Estimated by a model fitted to DFT

Compound; Space group; System; Method; Remark; E(+/0) - E_VBM [eV]
Cu2O; Pn-3m; Hf on Cu's site next to N on O's site; ML-predicted HSE06; shallow levels aren't counted; 0.12